Properties predicted by machine learning for materials that may not exist (not first-principles results)

At the ML-r²SCAN level, trigonal Bi$_{4}$SiSe$_{7}$ (space group No. 164) shows an ion-clamped dielectric constant of 18.

At the ML-HSE06, on the structure from r2SCAN+rVV10 level, hexagonal CaSrNa$_{2}$P$_{2}$ (space group No. 186) shows an ion-clamped dielectric constant from the HSE06 hybrid functional of 6.1.

According to ML-r2SCAN+U and HSE06, Ag2MnF8 (space group C2/m) has an ion-clamped dielectric constant of 3.3.

At the ML-r2SCANh level, tetragonal barium dititanate (space group No. 137) shows an ion-clamped dielectric constant of 4.4.

According to ML-r²SCAN, trigonal SnGaCl$_{7}$ (space group No. 147) has an ε$_{∞}$ (r2SCAN) of 3.0.

At the ML-HSE level, triclinic Ru$_{2}$Ra$_{3}$O$_{9}$ (space group No. 2) shows an ion-clamped dielectric constant of 4.6.

According to ML-HSE, tetragonal ordered Mg$_{0.2}$Zn$_{0.8}$O (space group No. 87) has an ion-clamped dielectric constant of 4.0.

At the ML-HSE level, hexagonal BeMg$_{8}$N$_{6}$ (space group No. 193) shows an ion-clamped dielectric constant of 4.6.

At the ML-r²SCAN level, monoclinic Zn$_{4}$TiSi$_{2}$S$_{10}$ (space group No. 5) shows an ε$_{∞}$ (r2SCAN) of 5.9.

According to ML-HSE, orthorhombic PaO$_{2}$F (space group No. 46) has an ion-clamped dielectric constant of 3.7.

At the ML-r2SCAN+rVV10 and PBEsol+U level, monoclinic NpLi$_{2}$Cs$_{2}$Te$_{4}$ (space group No. 12) shows an ion-clamped dielectric constant of 6.9.

According to ML-HSE, AuIrTeS6 (space group P21) has an ion-clamped dielectric constant of 10.

At the ML-HSE06, on the structure from r2SCAN+U level, triclinic VNb$_{4}$O$_{12}$ (space group No. 1) shows an ion-clamped dielectric constant of 4.9.

According to ML-r²SCAN, BeCdSn$_{2}$P$_{4}$ (space group I$\bar{4}$, #82) has an ε$_{∞}$ (r2SCAN) of 10.

According to ML-HSE06, on the structure from r2SCAN+rVV10, monoclinic InKS$_{2}$ (space group No. 15) has an ion-clamped dielectric constant from the HSE06 hybrid functional of 4.1.

At the ML-r2SCANh level, monoclinic Ti$_{3}$Ca$_{2}$Te$_{8}$ (space group No. 12) shows an ion-clamped dielectric constant of 13.

At the ML-HSE level, MgMnO(PO4) (space group Cc) shows an ion-clamped dielectric constant of 3.4.

According to ML-r2SCAN and HSE06, MgTa8Co3O24 (space group R3m) has an ion-clamped dielectric constant of 4.6.

At the ML-r²SCAN level, monoclinic TiNa$_{2}$S$_{3}$ (space group No. 12) shows an ε$_{∞}$ (r2SCAN) of 7.3.

According to ML-HSE, rhombohedral ScSiS$_{3}$ (space group No. 148) has an ion-clamped dielectric constant of 5.9.

At the ML-HSE level, Sr5HfP4F2 (space group Amm2) shows an ion-clamped dielectric constant of 5.8.

At the ML-r²SCAN level, rhombohedral Ca$_{2}$Sr$_{2}$Li$_{2}$Ge$_{2}$Te$_{4}$Se$_{3}$ (space group No. 166) shows an ion-clamped dielectric constant of 8.

At the ML-HSE level, orthorhombic Zn$_{3}$Y$_{2}$Ac$_{4}$Te$_{12}$ (space group No. 62) shows an ion-clamped dielectric constant of 9.

At the ML-HSE level, triclinic Ni$_{2}$Sr$_{3}$H$_{12}$ (space group No. 1) shows an ion-clamped dielectric constant of 5.0.